Estimates for ideal, clean interfaces

trigonal Ge2As2Te5 (0001) on hexagonal molybdenum disulfide (0001)
functional: ML-r2SCAN+rVV10
separation work: 0.3 J/m2

orthorhombic Y4C5 (100) on wurtzite-stannite copper zinc silicon sulfide (010)
functional: ML-r2SCAN+rVV10
remark: this method failed a lab check: work of separation
separation work: 1.1 J/m2

tetragonal praseodymium oxyiodide (001) on cubic silicon (100)
functional: ML-r2SCAN+rVV10
separation work: 0.4 J/m2

fcc copper (111) on rhombohedral nickel titanate (0001)
functional: ML-r2SCAN+rVV10
remark: this method failed a lab check: work of separation
separation work: 1.3 J/m2

orthorhombic BiTi8O7 (010) on hexagonal lanthanum bromide (10-10)
functional: ML-r2SCAN+rVV10
remark: this method failed a lab check: work of separation
separation work: 0.6 J/m2

I4/mmm ZrAl3(101) on Immm Sr2PdO3(001)
functional: ML-r2SCAN+rVV10
remark: this method failed a lab check: work of separation
separation work: 1.6 J/m2

iridium (001) deposited on Ta-terminated ε-Fe2N-structured ditantalum nitride (0001)
functional: ML-r2SCAN+rVV10
remark: this method has passed no lab check, and failed one on pairs that react
ideal work of separation (W_sep): 7.6 J/m2

perovskite lanthanum lutetium oxide (001) on β-KBiS2 (10-14)
functional: ML-r2SCAN+rVV10
separation work: 0.6 J/m2

tetragonal TiGa3 (001) on tetragonal dicobalt boride (211)
functional: ML-r2SCAN+rVV10
separation work: 3.8 J/m2

monoclinic CuNbO3 (110) on tetragonal tellurium dioxide (101)
functional: ML-r2SCAN+rVV10
separation work: 0.8 J/m2

cubic cobalt aluminide (110) on orthorhombic chromium monoboride (021)
functional: ML-r2SCAN+rVV10
separation work: 4.9 J/m2

half-Heusler TaRuSb (100) on cation-ordered rock-salt lithium orthoniobate (100)
functional: ML-r2SCAN+rVV10
separation work: 0.9 J/m2

P-31c Ti6O(10-10) on R-3m ScAlCO(01-12)
functional: ML-r2SCAN+rVV10
remark: this method failed a lab check: work of separation
separation work: 2.1 J/m2

P63mc AlN(11-20) on P63mc ZnO(10-10)
functional: ML-r2SCAN+rVV10
separation work: 2.2 J/m2

MAX-phase Ti2AlN (10-10) on rhombohedral magnesium cyanamide (01-12)
functional: ML-r2SCAN+rVV10
remark: this method failed a lab check: work of separation
separation work: 0.6 J/m2

I4/mmm In(101) on C2/m NbTe2(20-1)
functional: ML-r2SCAN+rVV10
separation work: 0.7 J/m2

R-3m TlErS2(0001) on Pnma BaCu2S2(101)
functional: ML-r2SCAN+rVV10
separation work: 0.6 J/m2

orthorhombic ruthenium diantimonide (010) on tetragonal tin dioxide (101)
functional: ML-r2SCAN+rVV10
separation work: 1 J/m2

hcp lutetium (0001) on trigonal barium zincate (10-10)
functional: ML-r2SCAN+rVV10
remark: this method failed a lab check: work of separation
separation work: 3.5 J/m2

Cmcm ZrSi2(010) on Fm-3m Ag(111)
functional: ML-r2SCAN+rVV10
separation work: 2.4 J/m2

R-3m RbSmO2(0001) on P63mc ZnO(10-10)
functional: ML-r2SCAN+rVV10
separation work: 0.5 J/m2

P4/mmm NbRu(110) on Fm-3m Pd(110)
functional: ML-r2SCAN+rVV10
separation work: 4.7 J/m2

orthorhombic strontium zirconate (101) on orthorhombic Sr3Sn2O7 (100)
functional: ML-r2SCAN+rVV10
separation work: 2.7 J/m2

Pnnm FeP2(101) on Immm K2PtS2(011)
functional: ML-r2SCAN+rVV10
separation work: 0.5 J/m2